Machine-learning estimates, not calculations

monoclinic HfO2 [P21/c], Li_Hf-Na_i pair by estimated HSE06 (remark: shallow levels aren't counted) => E(0/-2) − E_VBM 1.46 eV
baddeleyite (ZrO2), nearest-neighbor pair of a Ni atom at an interstitial site and Hf at a Zr site by ML-HSE06 => charge-conserving binding energy for Hf_Zr(0) + Ni_i(-1) → Hf_Zr–Ni_i(-1) 0.1 eV
diamond-cubic Ge [Fd-3m], N_i defect and an extra Cu atom between lattice sites side by side by estimated HSE06 => equilibrium binding energy at the conduction band's bottom 1.04 eV
diamond, B on C's site next to interstitial Fe by estimated HSE06 => pair binding energy for a Fermi level at the valence band's top 2.97 eV
4H-silicon carbide, Sc dopant on a C site adjacent to a vanadium dopant on a Si site by ML-predicted HSE06 (remark: shallow levels aren't counted) => trap level Et − Ev (+3/+2) 0.1 eV
zinc-blende InP, first-neighbour pair formed by Si occupying one P site and the Cd-on-In substitution by ML-predicted HSE06 => neutral-state association energy 0.24 eV
Al2O3, P_O-V_O pair in the -1 charge state, corundum by surrogate r2SCAN => long-range migration barrier 4.81 eV
wurtzite GaN [P63mc], P on Ga's site next to interstitial N by estimated HSE06 => binding energy (positive if they attract) (P_Ga(+2) + N_i(0) → P_Ga–N_i(+2)) 0.81 eV
rhombohedral LaAlO3, single O vacancy with Be at an interstitial site as its nearest neighbour by estimated HSE06 (remark: shallow levels aren't counted) => ε(+2/+1) − E_V 5.27 eV
c-Si, first-neighbour pair formed by a single Cr interstitial and one Fe atom in an interstitial position by ML-estimated HSE06 (remark: shallow levels aren't counted) => +2/+1 charge-state transition energy above the VBM 0.43 eV
zinc-blende AlAs, complex of substitutional C on the Al sublattice and S at an As site by ML-predicted HSE06 => binding energy of the complex formed via C_Al(+1) + S_As(+1) → C_Al–S_As(+2) -0.47 eV
wurtzite AlN, Nb at a site normally held by Al paired with C substituting for N at nearest-neighbour distance by ML-HSE06 => binding energy of the neutral pair 3.34 eV
SiO2 [P3221], migration of interstitial Fe, α-quartz, charge 0 by ML-predicted HSE06 => migration barrier 0.27 eV
rutile SnO2, interstitial Li atom next to Si substituting for Sn by ML-estimated HSE06 => association energy for Si_Sn(+1) + Li_i(+1) → Si_Sn–Li_i(+2) 0.03 eV
wurtzite BeO, one Se atom in place of a host O atom with a single Co interstitial as its nearest neighbour by ML-HSE06 => binding energy of the -1 complex 1.16 eV
MoS2 [P63/mmc], interstitial Te atom with charge +1, bulk 2H by estimated r2SCAN => rate-limiting migration barrier 1.23 eV
wurtzite ZnO, interstitial Li directly beside substitutional Sn on the Zn site by ML-HSE06 => binding energy (positive if they attract) (Sn_Zn(+1) + Li_i(+1) + e⁻ → Sn_Zn–Li_i(+1)) 0.06 eV
rhombohedral YOF, N in interstitial configuration in charge state -1 by ML-estimated r2SCAN => migration barrier 1.39 eV
Hf0.5Zr0.5O2 in hafnia's polar orthorhombic form, with Hf and Zr in alternate (001) planes, substitutional Sr on the Hf site directly beside As substituting for Zr by ML-HSE06 => pair binding energy (As_Zr(-1) + Sr_Hf(-2) → As_Zr–Sr_Hf(-3)) 0.13 eV
Ga2O3 [C2/m], Nb(Ga) diffusing via V(Ga) with charge -3, β-phase by ML-estimated r2SCAN => migration barrier 2.44 eV
InGaZnO4 [P2/m], S on the O sublattice next to Sc at a site normally held by Ga, an ordered alloy by ML-estimated HSE06 => pair binding energy (S_O(+2) + Sc_Ga(0) → S_O–Sc_Ga(+2)) 0.06 eV
c-In2O3, defect pair of vanadium at an interstitial site and tin at the indium position by ML-predicted hybrid DFT (HSE06) => binding energy (positive if they attract) (Sn_In(+1) + vanadium_i(+2) → Sn_In–vanadium_i(+3)) -0.72 eV
rutile GeO2, Fe replacing a Ge atom beside Ca at a Ge site by surrogate HSE06 => binding energy (positive if they attract) (Ca_Ge(+1) + Fe_Ge(+1) → Ca_Ge–Fe_Ge(+2)) 0.75 eV
NiSi2 [Fm-3m], interstitial H atom, fluorite-type by ML-r2SCAN => migration enthalpy 0.45 eV
zinc-blende GaSb, interstitial Pd atom carrying total charge 0 by ML-predicted HSE06 => migration barrier 0.29 eV
cubic GaAs, Be on Ga's site next to W on Ga's site by ML-HSE06 => binding energy (positive if they attract) (Be_Ga(-1) + W_Ga(+2) → Be_Ga–W_Ga(+1)) 0.49 eV
TiO2 [P42/mnm], interstitial Ga diffusion, rutile, charge +1 by ML-predicted r2SCAN => hopping barrier for long-range diffusion 0.91 eV
h-BN [P63/mmc], C occupying one N site paired with Ni at an interstitial site at nearest-neighbour distance by ML-estimated HSE06 => energy released by the reaction C_N(0) + Ni_i(+1) → C_N–Ni_i(+1) 1.87 eV
Y3Al5O12, Ga(i), q = +1, garnet by estimated r2SCAN => migration barrier 0.7 eV
litharge-type SnO, fluorine at an oxygen site next to tungsten replacing a tin atom by surrogate HSE06 (remark: shallow levels aren't counted) => +2/+1 ionization level above the VBM 0.22 eV